According to ML-r2SCAN+rVV10, amorphous SiCaOxNy (Si:Ca = 50:50, O:N = 60:40) (remark: a learned potential made the glass) has a formation energy of -2.44 eV/atom.
According to ML-r2SCAN+rVV10, amorphous Ag78Si22 oxide (remark: a learned potential made the glass) has a formation energy of -1.31 eV/atom.
According to ML-r2SCAN+rVV10, amorphous B62Ge20Ba18 oxide (remark: a learned potential made the glass) has a formation energy of -2.50 eV/atom.
According to ML-r2SCAN+rVV10, melt-quenched amorphous Sn18.5Al13.9Ge3.2O64.3 (remark: a learned potential made the glass) has a formation energy of -2.24 eV/atom.
At the ML-r2SCAN+rVV10 level, amorphous Zr32Co29Hf26Ta13 oxide (remark: a learned potential made the glass) shows a formation energy of -3.19 eV/atom.
At the ML-r2SCAN+rVV10 level, amorphous Sb0.13Se0.33S0.54 (remark: a learned potential made the glass) shows a formation energy of 0.04 eV/atom.
At the ML-r2SCAN+rVV10 level, amorphous In37Sn30W22Fe11 oxide (remark: a learned potential made the glass) shows a formation energy of -1.93 eV/atom.
According to ML-r2SCAN+rVV10, amorphous AlYOxNy (Al:Y = 51:49, O:N = 88:12) (remark: a learned potential made the glass) has a formation energy of -3.28 eV/atom.
According to ML-r2SCAN+rVV10, amorphous W0.56Sr0.26In0.09Ga0.09O2.21 (remark: a learned potential made the glass) has a formation energy of -2.48 eV/atom.
According to ML-r2SCAN+rVV10, amorphous Zr0.61Sr0.33Hf0.06O1.67 (remark: a learned potential made the glass) has a formation energy of -3.57 eV/atom.
At the ML-r2SCAN+rVV10 level, amorphous AlSiOxNy (Al:Si = 61:39, O:N = 75:25) (remark: a learned potential made the glass) shows a formation energy of -2.58 eV/atom.
At the ML-r2SCAN+rVV10 level, amorphous Si-H-N-C (21 at.% H, 12 at.% N and 11 at.% C, balance Si, density 1.993 g/cm³) (remark: a learned potential made the glass) shows a formation energy of -0.02 eV/atom.
At the ML-r2SCAN+rVV10 level, amorphous Zr72Bi20Ti8 oxide (remark: a learned potential made the glass) shows a formation energy of -3.24 eV/atom.
According to ML-r2SCAN+rVV10, amorphous Ti0.05As0.23Se0.72 (remark: a learned potential made the glass) has a formation energy of -0.08 eV/atom.
According to ML-DFT (r2SCAN), amorphous Ta0.55Si0.45 (remark: a learned potential made the glass) has a formation energy of -0.29 eV/atom.
According to ML-DFT (r2SCAN), amorphous Ni35Co21Si23B21 (remark: a learned potential made the glass) has a formation energy of -0.22 eV/atom.
According to ML-DFT (r2SCAN), amorphous W0.12Si0.78B0.1 (remark: a learned potential made the glass) has a formation energy of 0.30 eV/atom.
At the ML-r2SCAN+rVV10 level, amorphous Si51Ta32Fe17 oxynitride with 50% N (remark: a learned potential made the glass) shows a formation energy of -1.88 eV/atom.
At the ML-DFT (r2SCAN) level, amorphous Co0.43Fe0.42B0.09N0.06 (remark: a learned potential made the glass) shows a formation energy of 0.04 eV/atom.
At the ML-r2SCAN+rVV10 level, amorphous La25S40Te35 (remark: a learned potential made the glass) shows a formation energy of -1.03 eV/atom.
At the ML-r2SCAN+rVV10 level, amorphous Ge27In17Te47Se9 (remark: a learned potential made the glass) shows a formation energy of -0.13 eV/atom.
At the ML-r2SCAN+rVV10 level, amorphous Ag29Se71 (remark: a learned potential made the glass) shows a formation energy of 0.03 eV/atom.
According to ML-r2SCAN+rVV10, amorphous Al70B22P8 oxide (remark: a learned potential made the glass) has a formation energy of -2.99 eV/atom.
According to ML-r2SCAN+rVV10, amorphous B0.6Hf0.23La0.17O1.615 (remark: a learned potential made the glass) has a formation energy of -3.11 eV/atom.
According to ML-r2SCAN+rVV10, amorphous Zn0.41In0.25Ga0.18Bi0.16O1.295 (remark: a learned potential made the glass) has a formation energy of -1.67 eV/atom.
At the ML-r2SCAN+rVV10 level, amorphous Hf59La24Zr17 oxide (remark: a learned potential made the glass) shows a formation energy of -3.75 eV/atom.
According to ML-r2SCAN+rVV10, amorphous P0.56B0.44O2.06 (remark: a learned potential made the glass) has a formation energy of -2.35 eV/atom.
At the ML-DFT (r2SCAN) level, W0.42Cu0.24Ta0.17P0.17 glass (remark: a learned potential made the glass) shows a formation energy of 0.09 eV/atom.
According to ML-r2SCAN+rVV10, amorphous Zn0.4Si0.29Hf0.19Ge0.12O1.6 (remark: a learned potential made the glass) has a formation energy of -2.53 eV/atom.
At the ML-r2SCAN+rVV10 level, amorphous P24As13Se63 (remark: a learned potential made the glass) shows a formation energy of -0.01 eV/atom.
According to ML-r2SCAN+rVV10, amorphous Al0.28Ge0.6Se0.12 (remark: a learned potential made the glass) has a formation energy of -0.14 eV/atom.
At the ML-DFT (r2SCAN) level, amorphous Co85Ti11Ge4 (remark: a learned potential made the glass) shows a formation energy of 0.01 eV/atom.